Surrogate-model predictions

1. 3C-GaP, Sn occupying one Ga site paired with Cl substituting for P at nearest-neighbour distance: ML-predicted HSE06 (remark: shallow levels aren't counted) location of ε(0/-1) above the valence band edge 2.18 eV
2. wurtzite AlN [P63mc], complex of In substituting for Al and a Mg atom occupying an Al site: ML-HSE06 charge-conserving binding energy for In_Al(0) + Mg_Al(-1) → In_Al–Mg_Al(-1) -0.05 eV
3. Si3N4 [P63/m], interstitial Hf in the +1 charge state, β-phase: estimated r2SCAN migration barrier 0.64 eV
4. LaAlO3, Y interstitial, q = +3, rhombohedral: ML-estimated HSE06 rate-limiting migration barrier 1.98 eV
5. 4H-SiC [P63mc], Ti at a site normally held by Si next to I substituting for C: ML-predicted HSE06 binding energy (positive if they attract) (I_C(-1) + Ti_Si(0) → I_C–Ti_Si(-1)) 1.35 eV
6. zircon-type HfSiO4, 1NN complex of Lu occupying one Si site with one P atom in place of a host Si atom: estimated HSE06 (remark: shallow levels aren't counted) E(+2/+1) − E_VBM 0.28 eV
7. baddeleyite-type HfO2, nearest-neighbor pair of interstitial N and Sn substituting for Hf: ML-predicted HSE06 neutral-state association energy 0.17 eV
8. α-Ge, nearest-neighbor pair of a N interstitial and Al on the Ge site: estimated HSE06 (remark: shallow levels aren't counted) 0/-1 ionization level above the VBM 0.72 eV